Q: What does ML-r2SCAN give for rhombohedral Pd2Pt2Mg2Y (No. 166)?
A: The elastic stiffness constant C13 is 82 GPa.

Q: What does ML-r2SCAN give for tetragonal AlGaPt2Sr (No. 129)?
A: The elastic stiffness constant C13 is 101 GPa.